Machine-learning estimates, not calculations

With estimated r2SCAN+rVV10, we obtain for a film of potassium oxide (111) on dysprosium oxytelluride (101) an ideal work of separation of 0.65 J/m^2. With estimated r2SCAN+rVV10, we obtain for a film of NbGa3(001) on NdCd(110) an ideal work of separation of 2.36 J/m^2. With estimated r2SCAN+rVV10, we obtain for a film of LaZn(111) on tungsten disulfide (0001) (remark: this method failed a lab check: work of separation) an ideal work of separation of 1.08 J/m^2. With estimated r2SCAN+rVV10, we obtain for the nickel(001)/ceria(111) interface (remark: this method failed a lab check: a work of adhesion's change between two substrates) an ideal work of separation of 2.04 J/m^2. Calculations on P-3m1 Co2AlSi2(0001) on Pnma YCuS2(001) with estimated r2SCAN+rVV10 (remark: this method failed a lab check: work of separation) yield an ideal work of separation of 0.73 J/m^2. With estimated r2SCAN+rVV10, we obtain for a film of Gd2BiO2(101) on aluminum diboride (0001) an ideal work of separation of 1.78 J/m^2. Calculations on a film of Ni5Ge3(110) on lutetium(10-11) with estimated r2SCAN+rVV10 yield an ideal work of separation of 3.73 J/m^2. With estimated r2SCAN+rVV10, we obtain for I4/mmm Gd2BiO2(001) on I41/amd WB(001) an ideal work of separation of 2.95 J/m^2. With estimated r2SCAN+rVV10, we obtain for a film of Nb4N5(001) on erbium antimonide (100) an ideal work of separation of 1.45 J/m^2. Calculations on a film of titanium ditelluride (0001) on HoRh(111) with estimated r2SCAN+rVV10 yield an ideal work of separation of 1.6 J/m^2. With estimated r2SCAN+rVV10, we obtain for a film of strontium molybdate (001) on terbium nitride (100) an ideal work of separation of 0.91 J/m^2. With estimated r2SCAN+rVV10, we obtain for a film of α-W(110) on niobium-germanium(100) an ideal work of separation of 4.64 J/m^2.